{"formula": "film of Pd (111) on olivine-type Mg2SiO4 (100)", "xc": "ML-r2SCAN+rVV10 with HSE06 band edges", "electron Schottky barrier [eV]": 4.1}
{"formula": "AlGaN2 (000-1) covered by Ta2Se", "xc": "ML-r2SCAN meta-GGA", "interface energy per unit area [J/m2]": 0.7}
{"formula": "cubic Ca3BiN (110) grown on β-PbF2 (110)", "xc": "ML-r2SCAN+rVV10", "remark": "this method failed a lab check", "work per unit area to separate the interface into two free surfaces [J/m2]": 1.3}
{"formula": "Ag2InAlO4", "sg": "P-3m1", "case": "for T = 300 K", "xc": "ML-r2SCAN meta-GGA", "monoisotopic lattice thermal conductivity [W m⁻¹ K⁻¹]": 15}
{"formula": "La4Ir3Ge", "sg": "Pmm2", "xc": "ML-r2SCAN, quasi-harmonic to first order", "direction-averaged linear expansion coefficient αL(300 K) computed with the r2SCAN functional [×10⁻⁶ K⁻¹]": 11}
{"formula": "Cs2HgGeTe4", "sg": "Fddd", "xc": "ML-r2SCAN+rVV10", "shear modulus [GPa]": 6}
{"formula": "melt-quenched amorphous tin indium gallium oxide (Sn0.7In0.17Ga0.13O1.85)", "xc": "ML-r2SCAN+rVV10", "remark": "a learned potential made the glass", "tensile modulus [GPa]": 126}
{"formula": "BaRhPdGe2", "sg": "I4mm", "xc": "ML-r2SCAN meta-GGA", "shear modulus [GPa]": 35}
{"formula": "LiAlMo2O8 (lithium aluminum molybdate)", "sg": "P-1", "case": "(201) face", "xc": "ML-r2SCAN meta-GGA", "γ_surf [J/m2]": 0.4}
{"formula": "R-3m LiRhO2(0001) on I41/amd CaCrO4(110)", "xc": "ML-r2SCAN+rVV10 with HSE06 band edges", "valence-band offset (film minus the substrate) [eV]": 2.1}
{"formula": "Ca5PbS6", "sg": "C2/m", "xc": "ML-r2SCAN meta-GGA", "shear modulus [GPa]": 41}
{"formula": "Mo2Cr21B6", "sg": "Fm-3m", "xc": "ML-r2SCAN meta-GGA", "bulk modulus B0 [GPa]": 184}
{"formula": "Fe3Al (triiron aluminide)", "sg": "C2/m", "case": "(010) face", "xc": "ML-RPBE", "RPBE-calculated adsorption energy E_ads for OH [eV]": -0.6}
{"formula": "Li2Sr2Bi4O13", "sg": "I4/mmm", "xc": "ML-r2SCAN meta-GGA", "electron effective mass m* [m0]": 0.3}
{"formula": "amorphous Ge61Nb32B7 oxide", "xc": "ML-r2SCAN meta-GGA", "remark": "a learned potential made the glass", "total dielectric constant (electronic + ionic)": 9}
{"formula": "GaHfO3", "sg": "P-3", "xc": "ML-r2SCAN meta-GGA", "direction-averaged phonon thermal conductivity of the isotopically pure crystal at 300 K from the Boltzmann transport equation with r2SCAN [W m⁻¹ K⁻¹]": 11}
{"formula": "MoS2 monolayer–a-Sc0.6Zr0.4O1.7 interface", "xc": "ML-r2SCAN with hybrid band edges", "remark": "a learned potential made the glass; this method failed a lab check", "conduction-band offset ΔEc (insulator minus the semiconductor) [eV]": 2.4}
{"formula": "amorphous Zr54Mo24Y22 oxide", "xc": "ML-r2SCAN+rVV10", "remark": "a learned potential made the glass", "tensile modulus [GPa]": 108}
{"formula": "(001)-oriented SrMg2Si surface", "sg": "P4/nmm", "xc": "ML-DFT (PBEsol)", "WF [eV]": 2.3}
{"formula": "Sr3ZrO5", "sg": "P1", "xc": "ML-HSE06 with spin-orbit coupling where it matters, over all directions", "electron effective mass m* [m0]": 0.7}
{"formula": "(10-11)-oriented Ba6Ta3O14 surface", "sg": "P3", "xc": "ML-r2SCAN meta-GGA", "γ_surf [J/m2]": 0.6}
{"formula": "Cd6SnO8", "sg": "Fm-3m", "xc": "ML-r2SCAN meta-GGA", "shear modulus [GPa]": 50}
{"formula": "LuSc2Zn3Ni3Rh", "sg": "P-3m1", "xc": "ML-r2SCAN meta-GGA", "ħω_p (r²SCAN) [eV]": 4.0}
{"formula": "CuPdF4", "sg": "I4/mcm", "case": "(001) surface, from the bulk band edges", "xc": "ML-HSE06 hybrid DFT", "ionisation energy [eV]": 8.2}
{"formula": "Mg3CaO4", "sg": "Cmmm", "case": "(110) surface", "xc": "ML-r2SCAN meta-GGA", "ionisation energy [eV]": 4.5}
{"formula": "Cr2FeIn", "sg": "I-42d", "case": "Cr vacancy (Va_Cr) diffusion, path: the easiest", "xc": "ML-r2SCAN on a learned potential's paths", "migration barrier [eV]": 1.0}
{"formula": "NiRuPtRh", "sg": "I222", "xc": "ML-r2SCAN meta-GGA", "estimated energy gap [eV]": 0.0}
{"formula": "rock-salt LiH (100)/rhombohedral LaAlO3 (01-12) heterointerface", "xc": "ML-r2SCAN+rVV10 with HSE06 band edges", "valence-band offset (film minus the substrate) [eV]": 1.1}
{"formula": "(210)-oriented Sr2HgS3 surface", "sg": "Pnma", "xc": "ML-r2SCAN+rVV10", "γ_surf [J/m2]": 0.6}
{"formula": "FeB-type ZrGe (001) on cubic CuI (110)", "xc": "ML-r2SCAN+rVV10 with HSE06 band edges", "remark": "this method failed a lab check", "electron Schottky barrier [eV]": 1.4}
{"formula": "(01-15)-oriented Sr2BiScO6 surface", "sg": "R-3", "xc": "ML-r2SCAN meta-GGA", "γ_surf [J/m2]": 1.2}
{"formula": "Tl2MgSiTe4", "sg": "I-42m", "case": "(211) surface", "xc": "ML-r2SCAN meta-GGA", "γ_surf [J/m2]": 0.2}